Learned estimates of DFT results for possibly hypothetical materials (not simulated directly)

SnMgO3 (space group R-3), for T = 300 K
functional: ML-r²SCAN
lattice thermal conductivity κ_pure of isotopically pure material: 13.9 W/(m·K)

RhHg2VMg10S15 (space group R-3)
functional: ML-r²SCAN
isotopically pure average lattice thermal conductivity at 300 K (r2SCAN, BTE): 1.83 W/(m·K)

ReLiNaCl6 (space group P-31c), temperature: 300
functional: ML-r²SCAN+rVV10
isotopically pure average lattice thermal conductivity at 300 K (r2SCAN, BTE): 1.01 W/(m·K)

LiVSeS (space group P63mc)
functional: ML-r²SCAN+rVV10
isotopically pure average lattice thermal conductivity at 300 K (r2SCAN, BTE): 7.2 W/(m·K)

palmierite-type Ba3V2O8, for T = 300 K
functional: ML-r²SCAN
lattice thermal conductivity κ_pure of isotopically pure material: 1.12 W/(m·K)

Ca3OBr6 (space group P-3), for T = 300 K
functional: ML-r²SCAN+rVV10
lattice thermal conductivity κ_pure of isotopically pure material: 0.70 W/(m·K)

ordered Ge0.875Si0.125O2 (space group Immm)
functional: ML-r²SCAN
isotopically pure average lattice thermal conductivity at 300 K (r2SCAN, BTE): 33 W/(m·K)

ZnBaGeSe4 (space group Ama2), temperature: 300
functional: ML-r²SCAN
isotopically pure average lattice thermal conductivity at 300 K (r2SCAN, BTE): 1.76 W/(m·K)

ScAc3O6 (space group R-3), for T = 300 K
functional: ML-r²SCAN
lattice thermal conductivity κ_pure of isotopically pure material: 4.7 W/(m·K)

TiOSe (space group P213)
functional: ML-r²SCAN
isotopically pure average lattice thermal conductivity at 300 K (r2SCAN, BTE): 7.8 W/(m·K)

Al2Co3Ge3O12 (space group Ia-3d), for T = 300 K
functional: ML-r²SCAN+U
lattice thermal conductivity κ_pure of isotopically pure material: 1.73 W/(m·K)

BaMg2Bi2 (space group P-3m1), temperature: 300
functional: ML-r²SCAN
isotopically pure average lattice thermal conductivity at 300 K (r2SCAN, BTE): 6.1 W/(m·K)

AsO5P (space group C2/c), for T = 300 K
functional: ML-r²SCAN
lattice thermal conductivity κ_pure of isotopically pure material: 11.1 W/(m·K)

NiZnZr4Ca2O12 (space group Fmm2)
functional: ML-r²SCAN
isotopically pure average lattice thermal conductivity at 300 K (r2SCAN, BTE): 2.77 W/(m·K)

SnMgKP5 (space group Pna21), for T = 300 K
functional: ML-r²SCAN
lattice thermal conductivity κ_pure of isotopically pure material: 1.66 W/(m·K)

ZrAg2Rb2Se4 (space group Fm-3m), temperature: 300
functional: ML-r²SCAN+rVV10
isotopically pure average lattice thermal conductivity at 300 K (r2SCAN, BTE): 0.57 W/(m·K)

VTiTlF6 (space group C2/c), for T = 300 K
functional: ML-r²SCAN+U
lattice thermal conductivity κ_pure of isotopically pure material: 1.05 W/(m·K)

Nb4Sr2LaO8Te (space group P21/m), temperature: 300
functional: ML-r²SCAN
isotopically pure average lattice thermal conductivity at 300 K (r2SCAN, BTE): 8.4 W/(m·K)

AgCd2AlS4 (space group I-42m), at 300 K
functional: ML-r²SCAN+rVV10
lattice thermal conductivity κ_pure of isotopically pure material: 1.99 W/(m·K)

MgCdZnO3 (space group P3m1), at 300 K
functional: ML-r²SCAN
lattice thermal conductivity κ_pure of isotopically pure material: 17.4 W/(m·K)

Fe2ZnS4 (space group I-42m), for T = 300 K
functional: ML-r²SCAN+rVV10
lattice thermal conductivity κ_pure of isotopically pure material: 12.3 W/(m·K)

ordered ZnTe0.25Se0.75 (space group R3m)
functional: ML-r²SCAN+rVV10
isotopically pure average lattice thermal conductivity at 300 K (r2SCAN, BTE): 12.7 W/(m·K)

SrGeSeO6 (space group P312)
functional: ML-r²SCAN
isotopically pure average lattice thermal conductivity at 300 K (r2SCAN, BTE): 10.9 W/(m·K)

Fr4LuIBr2Cl4 (space group Pca21), at 300 K
functional: ML-r²SCAN+rVV10
lattice thermal conductivity κ_pure of isotopically pure material: 0.255 W/(m·K)